Estimated by a model fitted to DFT

crystal  theory  remark  W_sep [J m⁻²]
cubic LuRh2(110) on tetragonal Ba2ZrO4(110)  estimated r2SCAN+rVV10  this method failed a lab check: work of separation  1.58
Fd-3m LaPt2(111) on Pm-3m ThTe(111)  estimated r2SCAN+rVV10  -  3.31
F-43m ScPdSb(110) on P63mc GaN(11-20)  estimated r2SCAN+rVV10  -  1.85
hexagonal C(0001) on hexagonal NbGe2(10-10)  estimated r2SCAN+rVV10  -  0.73
tetragonal Zr3Si(100) on monoclinic Pd7Se2(10-1)  estimated r2SCAN+rVV10  -  4.31
Pm-3n Cr3Si(100) on Cmcm ScSi(111)  estimated r2SCAN+rVV10  -  3.37
hexagonal Tb(10-10) on hexagonal YCu5(10-10)  estimated r2SCAN+rVV10  -  2.84
cubic ZnS(100) on cubic CuBr(100)  estimated r2SCAN+rVV10  -  1.49
Fm-3m Yb(100) on Pm-3m ZrRh3(110)  estimated r2SCAN+rVV10  -  3.35
R-3m HgIn(10-14) on Pnma SrH2(001)  estimated r2SCAN+rVV10  this method failed a lab check: work of separation  0.84
K(110)/MoC(10−10) (tungsten carbide structure) interface  estimated r2SCAN+rVV10  this method has passed no lab check, and failed one on pairs that react  1.26
P42/mnm MoO2(100) on Cmc21 Ge2ON2(110)  estimated r2SCAN+rVV10  this method failed a lab check: work of separation  2
Al(111) on Sn-ended CaSnO3(010) (orthorhombic perovskite structure)  estimated r2SCAN+rVV10  this method failed a lab check: a work of adhesion's change between two substrates  2.41
hexagonal Zr(10-10) on cubic AuZn(110)  estimated r2SCAN+rVV10  -  3.23
tetragonal Hf3Ge2(110) on hexagonal Ti3Se4(10-10)  estimated r2SCAN+rVV10  -  2.64
Pnma NiGe(001) on Fd-3m YRh2(100)  estimated r2SCAN+rVV10  -  3.69
orthorhombic HfTe5(010) on hexagonal PbI2(0001) [4H polytype]  estimated r2SCAN+rVV10  this method failed a lab check: work of separation  0.18
cubic Tl2PtCl6(111) on hexagonal MoSe2(0001)  estimated r2SCAN+rVV10  -  0.35
tetragonal Co2B(110) on cubic Pt(111)  estimated r2SCAN+rVV10  -  4.7
cubic YAg(100) on cubic V3Sb(111)  estimated r2SCAN+rVV10  -  3.07
P21/m Pt6Si5(001) on I41/amd ThSiO4(110)  estimated r2SCAN+rVV10  this method failed a lab check: work of separation  1.31
Ni(111)/BeAl2O4(101) (olivine structure) interface  estimated r2SCAN+rVV10  this method failed a lab check: a work of adhesion's change between two substrates  1.43
I4/m Ta4N5(001) on Fd-3m Gd2Ti2O7(100)  estimated r2SCAN+rVV10  this method failed a lab check: work of separation  2.04
orthorhombic LaOS(110) on tetragonal OsAl2(101)  estimated r2SCAN+rVV10  -  2.14